Machine-learning estimates, not calculations

When a Mg_Hf-Te_O pair in monoclinic HfO2 is calculated with surrogate HSE06 (remark: shallow levels aren't counted), the E_c − ε(2+/0) is 3.5 eV.